1. thallium gallium sulfide in I4cm: ML-DFT-HSE06 predicted band gap 2.47 eV
2. Al2ZnCaSiTe3 in P21: ML-DFT-HSE06 predicted band gap 1.53 eV
3. Ba3Mn3Fe9O22 in R-3: ML-DFT-HSE06 predicted band gap 2.33 eV
4. ZrSr2O4 in I4/mmm: ML-DFT-HSE06 predicted band gap 4.80 eV
5. Cr4Ba2RbFrF18 in C2/m: ML-DFT-HSE06 predicted band gap 5.45 eV
6. Sn3Ag4MgY2 in P-3m1: ML-DFT-HSE06 predicted band gap 0.00 eV
7. Fe4Mn6O9F11 in P-3: ML-DFT-HSE06 predicted band gap 1.50 eV
8. Ta4CTe5 in P-4: ML-DFT-HSE06 predicted band gap 0.00 eV